ML-r2SCAN+rVV10 predicts that the (01-12) Ca2MnSn3Te6 surface (P-3m1, No. 164) has an ionization potential (IP) of 4.31 eV. ML-r2SCAN meta-GGA gives the (10-14) MgSb2Te4 surface (R-3m, No. 166) an ionization potential (IP) of 4.85 eV. ML-r2SCAN+rVV10 gives the (100) surface of NaCuZrS3 (Pnma) an ionization potential (IP) of 3.15 eV. ML-r2SCAN+rVV10 predicts that the (0001) Cd3PI2 surface (P-3m1, No. 164) has an ionization potential (IP) of 5.17 eV. ML-r2SCAN+rVV10 predicts that the (001) GaTeI surface (Pnnm, No. 58) has an ionization potential (IP) of 6.15 eV. ML-r2SCAN meta-GGA predicts that the (010) Li2CdSiSe4 surface (Pmn21, No. 31) has an ionization potential (IP) of 5.84 eV. ML-r2SCAN meta-GGA predicts that the (010) surface of C11H4O3S2 (P21) has an ionization potential (IP) of 5.31 eV. ML-r2SCAN+rVV10 gives the (111) Sr4Si4C3 surface (P21, No. 4) an ionization potential (IP) of 3.01 eV. ML-r2SCAN meta-GGA gives the (111) CoNbF6 surface (P-1, No. 2) an ionization potential (IP) of 4.74 eV. ML-r2SCAN meta-GGA predicts that the (100) Sr2BeO3 surface (P-1, No. 2) has an ionization potential (IP) of 3.97 eV. ML-r2SCAN meta-GGA predicts that the (0001) surface of KNaThF6 (P-3) has an ionization potential (IP) of 7.77 eV. ML-r2SCAN+U gives the (120) CaMg4O5 surface (Pnnm, No. 58) an ionization potential (IP) of 4.70 eV.